formula; space group; case; method; remark; result
hexagonal MgTe; P63/mmc; Nd on the Mg site (NdMg); an ML model of the study of a defect (r2SCAN+rVV10, against HSE06's band edges); further charges may be stable; mid-gap defect formation energy in the most favourable chemical-potential limit -0.22 eV
MnIr(110) deposited on La2Pd2O5(110); -; -; ML-r2SCAN+rVV10 with HSE06 band edges; this method failed a lab check; Schottky barrier to the conduction band 0.85 eV
y-Y2Si2O7; -; Al on the Y site (AlY); ML-r2SCAN with HSE06 band edges; further charges may be stable; charge-state transition level (+1/0) referenced to the VBM 1.02 eV
orthorhombic AgPd2Sr2; Immm; (112) surface; ML-r2SCAN meta-GGA; -; work function φ 2.90 eV
tetragonal Fe2NO4; P4122; -; ML-r2SCAN+U; -; effective mass of electrons 7.0 mₑ
triclinic NiCs2Te2S; P1; temperature: 300; ML-r2SCAN+rVV10; -; average lattice thermal conductivity κ_L at 300 K without isotope scattering (Boltzmann transport equation, r2SCAN) 0.48 W/mK
Pm-3m RuAl(110) on Pa-3 RuS2(100); -; -; ML-r2SCAN+rVV10; this method failed a lab check; work of separation W_sep 2.75 J m⁻²
TiFe2W; P4/nmm; (111) surface; ML-r2SCAN meta-GGA; -; work function φ 4.08 eV